Hf3NbZn2Ga11W2 (P4mm) / ML-r²SCAN / worst-axis ρ_0λ 47.3 ×10⁻¹⁶ Ω m²